Estimates for ideal, clean interfaces

fcc Au(110) deposited on tetragonal ZrSiSe(001)
functional: estimated r2SCAN+rVV10
work of separation: 0.84 J/m²

monoclinic TiO(20-1) deposited on bcc Na(110)
functional: estimated r2SCAN+rVV10
work of separation: 0.8 J/m²

rock-salt TbAs(100) deposited on cubic GaAs(110)
functional: estimated r2SCAN+rVV10
remark: this method failed a lab check: work of separation
work of separation: 0.61 J/m²

orthorhombic Pt2Ge3(100) deposited on trigonal MgO2H2(0001)
functional: estimated r2SCAN+rVV10
remark: this method failed a lab check: work of separation
work of separation: 0.42 J/m²

tetragonal Mo5Si3(100) deposited on monoclinic ZnWO4(010)
functional: estimated r2SCAN+rVV10
remark: this method failed a lab check: work of separation
work of separation: 1.37 J/m²

NaTl-type LiGa(111) deposited on C15 LuIr2(100)
functional: estimated r2SCAN+rVV10
work of separation: 2.85 J/m²

fcc Rh(111) deposited on C15 ZrW2(110)
functional: estimated r2SCAN+rVV10
work of separation: 5.63 J/m²

Im-3m Nb(111) on P6/mmm YGa2(0001)
functional: estimated r2SCAN+rVV10
work of separation: 3.16 J/m²

orthorhombic NiGe(101) deposited on cubic K2O(111)
functional: estimated r2SCAN+rVV10
remark: this method failed a lab check: work of separation
work of separation: 0.67 J/m²

P63/mmc Be(0001) on I4/mmm Sm2O2Te(102)
functional: estimated r2SCAN+rVV10
remark: this method failed a lab check: work of separation
work of separation: 1.11 J/m²

Fd-3m Si(100) on Pm-3m KMgF3(110)
functional: estimated r2SCAN+rVV10
work of separation: 1.1 J/m²

cubic BaSnO3(110) deposited on cubic GaSb(110)
functional: estimated r2SCAN+rVV10
work of separation: 1.37 J/m²